formula	symmetry	method	Abbe number
Cd2TlCsCl6	R3, #146	ML-r²SCAN+rVV10 shifted to the HSE06 gap	26.3
CuLi5S3	C2/c, #15	ML-r²SCAN shifted to the HSE06 gap	18.8
LaBr2F	R3m	ML-r²SCAN shifted to the HSE06 gap with spin–orbit coupling	32.9
Ag2Mg2TeO6	C2/m	ML-r²SCAN+rVV10 shifted to the HSE06 gap	27.0
LaTlSe2	Fd-3m, #227	ML-r²SCAN+rVV10 shifted to the HSE06 gap	8.3
NpLaSr2O6	P2_1/c, #14	ML-r²SCAN shifted to the HSE06 gap	36.6
NaTlTeBr6	P312, #149	ML-r²SCAN shifted to the HSE06 gap with spin–orbit coupling	5.14
Ag2TeS3	Cc	ML-r²SCAN shifted to the HSE06 gap	6.9
Se10H13PO3	P-1	ML-r²SCAN+rVV10 shifted to the HSE06 gap	8.4
AgLi5Se3	C2/c, #15	ML-r²SCAN shifted to the HSE06 gap	13.1
Li4TeO5	C2/c, #15	ML-r²SCAN shifted to the HSE06 gap	47.3
C13H8Br3NO	P-1	ML-r²SCAN+rVV10 shifted to the HSE06 gap	13.7
Fr2TlScCl6	Fm-3m	ML-r²SCAN+rVV10 shifted to the HSE06 gap	29.7
KB5O9H2	P2_1/c, #14	ML-r²SCAN shifted to the HSE06 gap	85
PtMgCl6	C2, #5	ML-r²SCAN+rVV10 shifted to the HSE06 gap	14.2
Zn2TlK2F7	R-3m, #166	ML-r²SCAN shifted to the HSE06 gap	45.3
AlGa2LuO6	Pna2_1, #33	ML-r²SCAN with independent particles and HSE06's gap	53.7
Cu2MgTiO4	P2/m	ML-r²SCAN+U shifted to the HSE06 gap	8.4
AlBiCa2O5	Cmc2_1, #36	ML-r²SCAN shifted to the HSE06 gap	23.3
MgYTlBr6	P312, #149	ML-r²SCAN+rVV10 shifted to the HSE06 gap	23.5
ordered Cs0.5Rb0.5YS2	P-6m2, #187	ML-r²SCAN+rVV10 shifted to the HSE06 gap	16.9
CaNbO4	P63/mmc	ML-r²SCAN shifted to the HSE06 gap	20.5
CaGe6N8	Imm2, #44	ML-r²SCAN shifted to the HSE06 gap	26.1
MgTl2GeF6	Fm-3m, #225	ML-r²SCAN+U shifted to the HSE06 gap	23.8
C8H16CuBrN2	C222_1, #20	ML-r²SCAN+rVV10 shifted to the HSE06 gap	43.4
BiFrS2	C2/c, #15	ML-r²SCAN+rVV10 shifted to the HSE06 gap	8.6
C12H10S12Pb3	C2/c	ML-r²SCAN shifted to the HSE06 gap with spin–orbit coupling	8.8
BiSnF7	P21	ML-r²SCAN shifted to the HSE06 gap with spin–orbit coupling	37.4
CsCaRhCl6	P312	ML-r²SCAN+rVV10 shifted to the HSE06 gap	23.1
Ba2(OH)2FBr	P3m1	ML-r²SCAN shifted to the HSE06 gap with spin–orbit coupling	48.9
NH5AlBP2O9	P2_1/c, #14	ML-r²SCAN shifted to the HSE06 gap	93
Rb2Mg3Br8	C2/m	ML-r²SCAN+rVV10 shifted to the HSE06 gap	37.9